Learned estimates of DFT results for real and hypothetical materials

bilayer Mg(OH)2(H2O) by ML-r2SCAN+rVV10 (remark: this method failed a lab check) => separation work 0.611 J/m^2
bilayer of AgSn(OH) by ML-r2SCAN+rVV10 (remark: this method failed a lab check) => separation work 0.479 J/m^2
bilayer AgSe3 by ML-r2SCAN+rVV10 (remark: this method failed a lab check) => separation work 0.388 J/m^2
bilayer of Ta2CS2 by ML-r2SCAN+rVV10 (remark: this method failed a lab check) => separation work 0.385 J/m^2
bilayer CrHBr by ML-r2SCAN+rVV10 (remark: this method failed a lab check) => separation work 0.243 J/m^2
bilayer of WRb2S4 by ML-r2SCAN+rVV10 (remark: this method failed a lab check) => separation work 0.228 J/m^2
bilayer of CuBr(OH) by ML-r2SCAN+rVV10 (remark: this method failed a lab check) => separation work 0.389 J/m^2
bilayer of V3GeTe6 by ML-r2SCAN+rVV10 (remark: this method failed a lab check) => separation work 0.351 J/m^2
bilayer of LuSI by ML-r2SCAN+rVV10 (remark: this method failed a lab check) => separation work 0.221 J/m^2
bilayer of TaSe2Cl2 by ML-r2SCAN+rVV10 (remark: this method failed a lab check) => separation work 0.234 J/m^2
bilayer of TiCl5 by ML-r2SCAN+rVV10 (remark: this method failed a lab check) => separation work 0.194 J/m^2
bilayer of Bi2Te3 by ML-r2SCAN+rVV10 (remark: this method failed a lab check) => separation work 0.301 J/m^2
bilayer MnO3F by ML-r2SCAN+rVV10 (remark: this method failed a lab check) => separation work 0.270 J/m^2
bilayer of GaSe3 by ML-r2SCAN+rVV10 (remark: this method failed a lab check) => separation work 0.290 J/m^2
bilayer of Re3Se4Br by ML-r2SCAN+rVV10 (remark: this method failed a lab check) => separation work 0.334 J/m^2
bilayer GeS2 by ML-r2SCAN+rVV10 (remark: this method failed a lab check) => separation work 0.243 J/m^2
bilayer of NbSeS by ML-r2SCAN+rVV10 (remark: this method failed a lab check) => separation work 0.370 J/m^2
bilayer SnSeO by ML-r2SCAN+rVV10 (remark: this method failed a lab check) => separation work 0.270 J/m^2
bilayer of GeNbTe4 by ML-r2SCAN+rVV10 (remark: this method failed a lab check) => separation work 0.350 J/m^2
bilayer AuTe2I by ML-r2SCAN+rVV10 (remark: this method failed a lab check) => separation work 0.310 J/m^2
bilayer of PbBi2Se4 by ML-r2SCAN+rVV10 (remark: this method failed a lab check) => separation work 0.294 J/m^2
bilayer of NiTe3 by ML-r2SCAN+rVV10 (remark: this method failed a lab check) => separation work 0.532 J/m^2
bilayer of Ca2CuO2Br2 by ML-r2SCAN+rVV10 (remark: this method failed a lab check) => separation work 0.274 J/m^2
bilayer of Mo6AgTe6 by ML-r2SCAN+rVV10 (remark: this method failed a lab check) => separation work 0.348 J/m^2